an ML model of a dielectric-dependent hybrid with spin–orbit coupling predicts that a SrHfₓTi₁₋ₓO₃ (x = 0.25)/BaₓSr₁₋ₓTiO₃ (x = 0.5) heterostructure (substrate: SrTiO₃(001)) (remark: this method failed a lab check) has a valence band lineup (SrHf₀.₂₅Ti₀.₇₅O₃ measured from Ba₀.₅Sr₀.₅TiO₃) of -0.33 eV.
an ML model of a dielectric-dependent hybrid with spin–orbit coupling gives a KTaO₃/SrZrO₃ heterostructure (substrate: SrTiO₃(001)) (remark: this method failed a lab check) a valence band lineup (KTaO₃ measured from SrZrO₃) of 0.14 eV.
an ML model of a dielectric-dependent hybrid with spin–orbit coupling gives a β-(AlₓGa₁₋ₓ)₂O₃ (x = 0.625)/β-(AlₓGa₁₋ₓ)₂O₃ (x = 0.75) heterostructure (substrate: β-AlGaO₃(010)) (remark: this method failed a lab check) a valence band lineup (β-Al₁.₂₅Ga₀.₇₅O₃ measured from β-Al₁.₅Ga₀.₅O₃) of 0.07 eV.
an ML model of a dielectric-dependent hybrid with spin–orbit coupling gives a PbZrₓSn₁₋ₓO₃ (x = 0.75)/BaSnO₃ heterostructure (substrate: LaAl₀.₂₅Sc₀.₇₅O₃(001)) (remark: this method failed a lab check) a valence band lineup (PbZr₀.₇₅Sn₀.₂₅O₃ measured from BaSnO₃) of 1.35 eV.
an ML model of a dielectric-dependent hybrid with spin–orbit coupling predicts that a KₓAg₁₋ₓTaO₃ (x = 0.5)/SrSnO₃ heterostructure (substrate: KSbO₃(001)) (remark: this method failed a lab check) has a valence band lineup (K₀.₅Ag₀.₅TaO₃ measured from SrSnO₃) of 0.82 eV.
an ML model of a dielectric-dependent hybrid with spin–orbit coupling predicts that KTa0.25Nb0.75O3/PbTiO3 on LSAT(001) (remark: this method failed a lab check) has a valence band lineup (KTa₀.₂₅Nb₀.₇₅O₃ measured from PbTiO₃) of -1.30 eV.
an ML model of a dielectric-dependent hybrid with spin–orbit coupling gives an AgNbO₃/BiLuₓGa₁₋ₓO₃ (x = 0.25) heterostructure (substrate: Ba₀.₅Ca₀.₅ZrO₃(001)) (remark: this method failed a lab check) a valence band lineup (AgNbO₃ measured from BiLu₀.₂₅Ga₀.₇₅O₃) of 0.01 eV.
an ML model of a dielectric-dependent hybrid with spin–orbit coupling gives a β-AlₓIn₁₋ₓGaO₃ (x = 0.5)/β-Al₀.₅In₀.₂₅Ga₁.₂₅O₃ heterostructure (substrate: β-Al₁.₂₅In₀.₂₅Ga₀.₅O₃(001)) (remark: this method failed a lab check) a valence band lineup (β-Al₀.₅In₀.₅GaO₃ measured from β-Al₀.₅In₀.₂₅Ga₁.₂₅O₃) of 0.18 eV.
an ML model of a dielectric-dependent hybrid with spin–orbit coupling gives SrZr0.25Hf0.75O3/Na0.5Ag0.5TaO3 on GdScO3(001) (remark: this method failed a lab check) a valence band lineup (SrZr₀.₂₅Hf₀.₇₅O₃ measured from Na₀.₅Ag₀.₅TaO₃) of -0.84 eV.
an ML model of a dielectric-dependent hybrid with spin–orbit coupling predicts that an YScO₃/AgTaO₃ heterostructure (substrate: SrHfO₃(001)) (remark: this method failed a lab check) has a valence band lineup (YScO₃ measured from AgTaO₃) of -0.60 eV.
an ML model of a dielectric-dependent hybrid with spin–orbit coupling predicts that a β-AlGaO₃/β-AlₓIn₁₋ₓGaO₃ (x = 0.75) heterostructure (substrate: β-Al₁.₅In₀.₅O₃(010)) (remark: this method failed a lab check) has a valence band lineup (β-AlGaO₃ measured from β-Al₀.₇₅In₀.₂₅GaO₃) of -0.02 eV.
an ML model of a dielectric-dependent hybrid with spin–orbit coupling predicts that KTa0.25Sb0.75O3/LaSc0.75Lu0.25O3 on BaZr0.5Sn0.5O3(001) (remark: this method failed a lab check) has a valence band lineup (KTa₀.₂₅Sb₀.₇₅O₃ measured from LaSc₀.₇₅Lu₀.₂₅O₃) of -0.42 eV.
an ML model of a dielectric-dependent hybrid with spin–orbit coupling gives a SrSnO₃/KTaO₃ heterostructure (substrate: Ba₀.₅Pb₀.₅SnO₃(001)) (remark: this method failed a lab check) a valence band lineup (SrSnO₃ measured from KTaO₃) of -0.55 eV.
an ML model of a dielectric-dependent hybrid with spin–orbit coupling gives a BaₓPb₁₋ₓHfO₃ (x = 0.5)/Ba₀.₅Sr₀.₅Zr₀.₇₅Sn₀.₂₅O₃ heterostructure (substrate: BaSnO₃(001)) (remark: this method failed a lab check) a valence band lineup (Ba₀.₅Pb₀.₅HfO₃ measured from Ba₀.₅Sr₀.₅Zr₀.₇₅Sn₀.₂₅O₃) of 0.90 eV.
an ML model of a dielectric-dependent hybrid with spin–orbit coupling gives an YAlO₃/LaGaO₃ heterostructure (substrate: K₀.₅Na₀.₅Ta₀.₇₅Nb₀.₂₅O₃(001)) (remark: this method failed a lab check) a valence band lineup (YAlO₃ measured from LaGaO₃) of -0.12 eV.
an ML model of a dielectric-dependent hybrid with spin–orbit coupling gives Sr0.5Ca0.5TiO3/PbHf0.25Ti0.75O3 on BiYO3(001) (remark: this method failed a lab check) a valence band lineup (Sr₀.₅Ca₀.₅TiO₃ measured from PbHf₀.₂₅Ti₀.₇₅O₃) of -0.51 eV.
an ML model of a dielectric-dependent hybrid with spin–orbit coupling predicts that β-Al1.25In0.25Ga0.5O3/β-Al0.5In0.25Ga1.25O3 on β-Al0.75Ga1.25O3(010) (remark: this method failed a lab check) has a valence band lineup (β-Al₁.₂₅In₀.₂₅Ga₀.₅O₃ measured from β-Al₀.₅In₀.₂₅Ga₁.₂₅O₃) of -0.26 eV.
an ML model of a dielectric-dependent hybrid with spin–orbit coupling gives a LaAlₓLu₁₋ₓO₃ (x = 0.5)/YₓBi₁₋ₓScO₃ (x = 0.5) heterostructure (substrate: YScO₃(001)) (remark: this method failed a lab check) a valence band lineup (LaAl₀.₅Lu₀.₅O₃ measured from Y₀.₅Bi₀.₅ScO₃) of -0.76 eV.
an ML model of a dielectric-dependent hybrid with spin–orbit coupling gives Ca0.5Pb0.5HfO3/AgSbO3 on SrTiO3(001) (remark: this method failed a lab check) a valence band lineup (Ca₀.₅Pb₀.₅HfO₃ measured from AgSbO₃) of 0.48 eV.
an ML model of a dielectric-dependent hybrid with spin–orbit coupling predicts that a β-(AlₓIn₁₋ₓ)₂O₃ (x = 0.75)/β-AlInₓGa₁₋ₓO₃ (x = 0.25) heterostructure (substrate: β-Al₀.₂₅Ga₁.₇₅O₃(010)) (remark: this method failed a lab check) has a valence band lineup (β-Al₁.₅In₀.₅O₃ measured from β-AlIn₀.₂₅Ga₀.₇₅O₃) of -0.15 eV.
an ML model of a dielectric-dependent hybrid with spin–orbit coupling predicts that a BaTiₓGe₁₋ₓO₃ (x = 0.75)/NaSbO₃ heterostructure (substrate: LSAT(001)) (remark: this method failed a lab check) has a valence band lineup (BaTi₀.₇₅Ge₀.₂₅O₃ measured from NaSbO₃) of 1.13 eV.
an ML model of a dielectric-dependent hybrid with spin–orbit coupling predicts that a CaSnO₃/YInO₃ heterostructure (substrate: KTaO₃(001)) (remark: this method failed a lab check) has a valence band lineup (CaSnO₃ measured from YInO₃) of -0.96 eV.
an ML model of a dielectric-dependent hybrid with spin–orbit coupling predicts that a β-AlInₓGa₁₋ₓO₃ (x = 0.25)/β-Al₀.₅In₀.₂₅Ga₁.₂₅O₃ heterostructure (substrate: β-Al₁.₅Ga₀.₅O₃(2̄01)) (remark: this method failed a lab check) has a valence band lineup (β-AlIn₀.₂₅Ga₀.₇₅O₃ measured from β-Al₀.₅In₀.₂₅Ga₁.₂₅O₃) of -0.21 eV.
an ML model of a dielectric-dependent hybrid with spin–orbit coupling gives β-Al1.25In0.25Ga0.5O3/β-Al0.75Ga1.25O3 on β-Al1.5Ga0.5O3(−201) (remark: this method failed a lab check) a valence band lineup (β-Al₁.₂₅In₀.₂₅Ga₀.₅O₃ measured from β-Al₀.₇₅Ga₁.₂₅O₃) of 0.09 eV.